Task: estimate the ML-r2SCAN+rVV10 result for In(101) on VN(001) (rock salt structure) (remark: this method failed a lab check).
Answer: work of separation W_sep 0.98 J/m²